Q: What does ML-r²SCAN+rVV10 with HSE06 band edges give for Cu₃Au (111) on sinoite-structured Si₂N₂O (110)?
A: The Schottky barrier height for electrons is 4.34 eV.

Task: estimate the ML-DFT (r2SCAN) result for lithium platinum arsenide (Li₂Pt₆As₃) in P6̄2m.
Answer: plasma frequency ω_p 3.21 eV

Q: What does ML-r²SCAN with hybrid band edges give for amorphous Ti0.8Sc0.2O1.9 on monolayer MoTe2 (remark: a learned potential made the glass; this method failed a lab check)?
A: The electron tunneling barrier is 0.13 eV.

Task: estimate the ML-DFT (r2SCAN) result for the Y-Zr-Ni-Pt compound Y₃ZrNi₃Pt in Cc.
Answer: shear modulus of elasticity 28.9 GPa